We used a machine-learned model to estimate what the named method would give for every value below; these are not calculations or measurements. Some random noise has been added.

Within the ML-DFT-r2SCAN approximation, the minimum segregation energy (interface minus semiconductor interior, at the most favourable site) for interstitial chlorine at the junction of Pt and Si(110) (remark: an idealized interface) takes the value -4.6 eV.
Q: What is the ML-DFT-HSE06 association energy for neutral pair from neutral constituents (positive = bound) for a defect pair of a Li dopant on an In site and Ta in an interstitial position (Li_{In}–Ta_{i}) in CuAu-I ordered In0.5Ga0.5As (P-4m2, #115, atomically ordered alloy)? A: 1.8 eV.
Method: ML-DFT-r2SCAN; property: segregation energy per atom (most stable interface position minus a position inside the semiconductor); structure: Li on SiGe(001) with antimony occupying one Si site at the interface (remark: an idealized interface); value: about -0.97 eV.
ML-DFT-r2SCAN | sodium at an interstitial site at an interface site in the Lu₃Si₅ (AlB2 type with ordered vacancies)/Ge(110) stack (remark: an idealized interface) | dopant segregation energy (best interface site relative to the semiconductor interior, negative if the interface is preferred) | about -1.23 eV
This section concerns C in an interstitial position complexed with a vanadium substitutional on Ga in zincblende GaAs, whose association energy (> 0 is attractive) for neutral pair from neutral constituents in ML-DFT-HSE06 is 2.9 eV.
Property: E_bind (positive means attraction) for neutral defects; system: an Ag-for-Si substitution next to a Pt-for-Si substitution (Ag_Si–Pt_Si) in zinc-blende SiGe (an ordered alloy); ML-DFT-HSE06 value: about 0.2 eV.
[ML-DFT-HSE06] The binding energy (positive if they attract) (between neutral defects) for a Sb–N defect pair (Sb_Se–N_i) in zinc-blende ZnSe (F-43m) is 1.96 eV.
Note that the ML-DFT-r2SCAN solute segregation energy (energy with the dopant at its preferred interface site less that with it in the semiconductor) for interstitial cobalt sitting between the Ti₂N (relaxed from COD 1100031) film and the Si(001) surface (remark: an idealized interface) is -2.3 eV.
Method: ML-DFT-HSE06; property: total neutral-cluster binding energy; structure: a vacancy decorated with two Sb and two In on adjacent substitutional sites in Ge; value: 5.1 eV.
The predicted minimum segregation energy (interface minus semiconductor interior, at the most favourable site) for one vanadium atom in an interstitial position at the interface of ZrGa (relaxed from COD 1522708) on Si(110) (remark: an idealized interface), using ML-DFT-r2SCAN, is about -2.3 eV.
[ML-DFT-r2SCAN] The best-site segregation energy for sulfur at an interstitial site at the interface that SiGe(001) forms with Ru (remark: an idealized interface) is -3.5 eV.
If ML-DFT-HSE06 is used for the (C_Ge–La_Ge) defect complex in Ge, the resulting complex binding energy (neutral pair from neutral constituents, > 0 is attractive) is about 1.3 eV.
Turning to one sodium atom in an interstitial position sitting between the WSi₂ film and the Si(001) surface (remark: an idealized interface), the ML-DFT-r2SCAN segregation energy per dopant atom amounts to -2.0 eV.
Using ML-DFT-r2SCAN, we find that the bulk-to-interface segregation energy for a single zirconium interstitial at an interface site in the ZrIr₂ (relaxed from COD 1522490)/Si(001) stack (remark: an idealized interface) is about -2.3 eV.
According to ML-DFT-r2SCAN, the segregation energy (dopant energy at the best interface site minus that inside the semiconductor) for aluminum substituting for Si at the boundary between Si(001) and a film of TaPt₂ (relaxed from COD 1523693) (remark: an idealized interface) equals -1.7 eV.
ML-r2SCAN+rVV10 work of separation after relaxation for CuZn(110)/Ni₂Si(210) with nitrogen at an areal density of 8.9 nm^-2 between film and substrate (remark: this method has passed no lab check, and failed one on pairs that react): 2.2 J/m².
